Estimated by a model fitted to DFT

When a Pmc2$_{1}$ AlInN$_{2}$(100) [wurtzite (11-20)]/Pnma TcP$_{3}$(100) junction is calculated with ML-predicted r²SCAN+rVV10, the W$_{sep}$ is 2.2 J m-2.
We ran ML-predicted r²SCAN+rVV10 on a Fm$\bar{3}$m Ni(111)/I$\bar{4}$2d SiO$_{2}$(001) junction (remark: this method failed a lab check: work of separation) and found that its W$_{sep}$ is 1.81 J m-2.
When P42/mnm V8N(100) on I4/mmm Gd2BiO2(103) is calculated with ML-predicted r²SCAN+rVV10, the W$_{sep}$ is 3.13 J m-2.
When a P6/mmm NdGa$_{2}$(0001)/P$\bar{3}$m1 La$_{2}$O$_{2}$S(0001) junction is calculated with ML-predicted r²SCAN+rVV10 (remark: this method failed a lab check: work of separation), the W$_{sep}$ is 1.78 J m-2.
We ran ML-predicted r²SCAN+rVV10 on a Fm$\bar{3}$m Cu(111)/Im$\bar{3}$m Ra(110) junction and found that its W$_{sep}$ is 1.77 J m-2.
We ran ML-predicted r²SCAN+rVV10 on I4/mmm In(110) on P-3m1 CaMg2Sb2(0001) (remark: this method failed a lab check: work of separation) and found that its W$_{sep}$ is 0.68 J m-2.
We ran ML-predicted r²SCAN+rVV10 on a Cmc2$_{1}$ BaZnF$_{4}$(010)/R$\bar{3}$m RbLuO$_{2}$(0001) junction and found that its W$_{sep}$ is 0.3 J m-2.
We ran ML-predicted r²SCAN+rVV10 on CuAu(101) on a Nb$_{2}$O$_{5}$(111) substrate (remark: this method failed a lab check: a work of adhesion's change between two substrates) and found that its W$_{sep}$ is 0.7 J m-2.
When a Pm$\bar{3}$m ScPt(110)/I4/mmm Dy$_{2}$O$_{2}$Te(103) junction is calculated with ML-predicted r²SCAN+rVV10 (remark: this method failed a lab check: work of separation), the W$_{sep}$ is 1.54 J m-2.
We ran ML-predicted r²SCAN+rVV10 on P63/mcm Ti5Si3(10-10) on Pmmn CuTe(001) and found that its W$_{sep}$ is 1.94 J m-2.
When a Fd$\bar{3}$m ZnFe$_{2}$O$_{4}$(111)/P$\bar{3}$m1 Ba$_{5}$Ta$_{4}$O$_{15}$(0001) junction is calculated with ML-predicted r²SCAN+rVV10, the W$_{sep}$ is 0.39 J m-2.
We ran ML-predicted r²SCAN+rVV10 on Zn(0001) on a CoSi$_{2}$(110) substrate (remark: this method has passed no lab check, and failed one on pairs that react) and found that its W$_{sep}$ is 2.07 J m-2.
We ran ML-predicted r²SCAN+rVV10 on a P2$_{1}$/m ZrTe$_{3}$(001)/I4/mmm BaO$_{2}$(001) junction (remark: this method failed a lab check: work of separation) and found that its W$_{sep}$ is 0.4 J m-2.
We ran ML-predicted r²SCAN+rVV10 on Im-3m Fe(110) on Pnma BaCO3(101) (remark: this method failed a lab check: work of separation) and found that its W$_{sep}$ is 0.66 J m-2.
When an I4/mcm Ta$_{2}$Ni(110)/Pm$\bar{3}$m SrMg(110) junction is calculated with ML-predicted r²SCAN+rVV10, the W$_{sep}$ is 2.48 J m-2.
When Pm-3m YPt3(110) on Im-3m Fe(100) is calculated with ML-predicted r²SCAN+rVV10, the W$_{sep}$ is 3.99 J m-2.
We ran ML-predicted r²SCAN+rVV10 on a R$\bar{3}$m CaCN$_{2}$(11$\bar{2}$0)/I4/m CsAgO(110) junction and found that its W$_{sep}$ is 0.75 J m-2.
We ran ML-predicted r²SCAN+rVV10 on a Fm$\bar{3}$m Th(110)/P4/nmm CaHCl(001) junction (remark: this method failed a lab check: work of separation) and found that its W$_{sep}$ is 0.33 J m-2.
When an I4/mcm Ta$_{5}$Si$_{3}$(101)/R$\bar{3}$m AgScO$_{2}$(0001) junction is calculated with ML-predicted r²SCAN+rVV10 (remark: this method failed a lab check: work of separation), the W$_{sep}$ is 3.3 J m-2.
We ran ML-predicted r²SCAN+rVV10 on a P6/mmm VB$_{2}$(10$\bar{1}$1)/P4$_{2}$/mnm RuO$_{2}$(100) junction and found that its W$_{sep}$ is 2.66 J m-2.
When an I4/mmm Ba$_{2}$PbO$_{4}$(110)/P6$_{2}$22 CrSi$_{2}$(10$\bar{1}$0) junction is calculated with ML-predicted r²SCAN+rVV10, the W$_{sep}$ is 2.97 J m-2.
We ran ML-predicted r²SCAN+rVV10 on an Im$\bar{3}$m Cr(111)/Fm$\bar{3}$m SrO(100) junction (remark: this method failed a lab check: work of separation) and found that its W$_{sep}$ is 1.75 J m-2.
When Pm-3n V3Si(110) on Immm Ti3B4(001) is calculated with ML-predicted r²SCAN+rVV10, the W$_{sep}$ is 4.54 J m-2.
We ran ML-predicted r²SCAN+rVV10 on a Pnma CoB(210)/Fm$\bar{3}$m Li$_{3}$Sb(110) junction (remark: this method failed a lab check: work of separation) and found that its W$_{sep}$ is 1.86 J m-2.